These calculated values have been blurred a little, so none is exact

| formula | case | functional | binding energy of the pair in charge state 0 [eV] |
|---|---|---|---|
| silicon | B_Si-Ga_Si complex | approximate HSE06 | -0.17 |